Estimates for ideal, clean interfaces

estimated r²SCAN+rVV10 gives P6_3/mmc BaAgSb(0001) covered by P-62m SrAs(10-10) an ideal work of separation (W_sep) of 0.7 J/m².